# Estimates from a network trained on simulations (not calculations)

At the ML-r2SCAN shifted to the HSE06 gap level, TaMgCa4NaO8 [Pnn2] shows an α at 589 nm (direct transitions only) of 0.0 per μm.
According to ML-r2SCAN shifted to the HSE06 gap, CaSrBa2Ge2 [C2/m] has an α at 589 nm (direct transitions only) of 48.8 per μm.
At the ML-r2SCAN+rVV10 shifted to the HSE06 gap level, AuCs5I4Cl3 [R-3m] shows an α at 589 nm (direct transitions only) of 1.4 per μm.
At the ML-r2SCAN+rVV10 shifted to the HSE06 gap level, BiK5S4 [C2/m] shows an α at 589 nm (direct transitions only) of 0.0 per μm.
According to ML-r2SCAN+U shifted to the HSE06 gap, Co2SrF6 [I4_132] has an α at 589 nm (direct transitions only) of 0.0 per μm.
According to ML-r2SCAN+rVV10 shifted to the HSE06 gap, Ge10H24N2NiO6 [C2] has an α at 589 nm (direct transitions only) of 0.0 per μm.
At the ML-r2SCAN shifted to the HSE06 gap level, La5NaSi4ON10 [P1] shows an α at 589 nm (direct transitions only) of 0.0 per μm.
At the ML-r2SCAN+rVV10 shifted to the HSE06 gap level, Si3As2P [C2/m] shows an α at 589 nm (direct transitions only) of 0.9 per μm.